Machine-learning estimates, not calculations

Calculations on C_i diffusion in Al2O3 (space group No. 12) (θ-phase, 4+ charge state) with ML-predicted r²SCAN yield a migration barrier of 1.72 eV.
Calculations on B on In's site next to W on In's site in InGaZnO4 (space group P2/m) (an ordered alloy) with ML-predicted HSE (remark: shallow levels aren't counted) yield a (+2/+1) defect level above the top of the valence band of 2.75 eV.
Calculations on I on Si's site next to Ti on Si's site in 4H-SiC (space group P63mc) with ML-predicted HSE yield a binding energy of the complex (I_Si^{+1} + Ti_Si^{0} → (I_Si-Ti_Si)^{+1}, positive if bound) of 0.31 eV.
With estimated HSE, we obtain for B on Zr's site next to Ti on Zr's site in monoclinic ZrO2 (space group P21/c) a binding energy of the complex (B_Zr^{0} + Ti_Zr^{0} → (B_Zr-Ti_Zr)^{0}, positive if bound) of 0.31 eV.